A fitted model's guesses for possibly hypothetical materials (not first-principles results)

With ML-r²SCAN+rVV10, we obtain for monoclinic NbTe2(20-1) with a cubic TmMg(100) overlayer (remark: this method failed a lab check) an ideal work of separation of 2.24 J m-2. With ML-r²SCAN on a learned potential's paths, we obtain for Ca migration by the vacancy mechanism in NaCaHgAlS4 in Pc (charge: 1, path: the easiest) a migration energy of 0.86 eV. Calculations on bilayer VSbSe4 with ML-r²SCAN+rVV10 (remark: this method failed a lab check) yield a W_sep of 0.307 J m-2. With ML-HSE06, we obtain for Cs2LiGdH6 in Fm-3m an estimated energy gap of 3.43 eV. With ML-r2SCAN, we obtain for Tl2BaMnO6 in P1 a mh of 4.0 m_e. With ML-r²SCAN+rVV10, we obtain for a (0001)-oriented surface of MnSn2S4 in R-3m an E_vac − EF of 5.48 eV. With ML-r²SCAN+rVV10, we obtain for a-Se-Bi-Si (28 at.% Bi and 12 at.% Si, balance Se) (remark: a learned potential made the glass) a volumetric mass density of 5.32 g/cm³. Calculations on HfZr2C2 in C2/m with ML-r2SCAN yield a shear modulus of 117 GPa.